Estimated by a model fitted to DFT

tetragonal Sn(101) deposited on monoclinic TaSb₂(10-1) was studied in ML-predicted r2SCAN+rVV10, where its work of separation W_sep equals 0.95 J m⁻². tetragonal InGaAs₂(100) [zincblende (110)] deposited on orthorhombic SrHfO₃(001) was studied in ML-predicted r2SCAN+rVV10, where its work of separation W_sep equals 1.28 J m⁻². Within ML-predicted r2SCAN+rVV10, cubic CuI(110) deposited on tetragonal CuGaS₂(110) is found to have a work of separation W_sep of 0.34 J m⁻². Pm-3m TbHg(100) on R-3 ZnTiO3(0001) was studied in ML-predicted r2SCAN+rVV10 (remark: this method failed a lab check: work of separation), where its work of separation W_sep equals 2.71 J m⁻². Within ML-predicted r2SCAN+rVV10, I4/m Zr5Te4(110) on C2/m Hf2Te(001) is found to have a work of separation W_sep of 1.52 J m⁻². Within ML-predicted r2SCAN+rVV10, rhombohedral MoS₂(0001) deposited on chalcopyrite CaGeN₂(001) is found to have a work of separation W_sep of 0.63 J m⁻². Within ML-predicted r2SCAN+rVV10, tetragonal Nb₃B₂(100) deposited on hcp Os(0001) is found to have a work of separation W_sep of 5.62 J m⁻². P4/mmm SrNb4O6(001) on I4/mmm Sr4P2O(001) was studied in ML-predicted r2SCAN+rVV10 (remark: this method failed a lab check: work of separation), where its work of separation W_sep equals 1.56 J m⁻². Within ML-predicted r2SCAN+rVV10, orthorhombic CoB(210) deposited on tetragonal Ta₂Si(211) is found to have a work of separation W_sep of 4.29 J m⁻². cubic TaC(100) deposited on tetragonal Nb₄N₅(001) was studied in ML-predicted r2SCAN+rVV10, where its work of separation W_sep equals 3.55 J m⁻². orthorhombic MgB₇(011) deposited on rhombohedral CuRhO₂(10-14) was studied in ML-predicted r2SCAN+rVV10, where its work of separation W_sep equals 3.6 J m⁻². CaCu5-type ThIr₅(11-21) deposited on cubic HoTl(111) was studied in ML-predicted r2SCAN+rVV10, where its work of separation W_sep equals 3.89 J m⁻².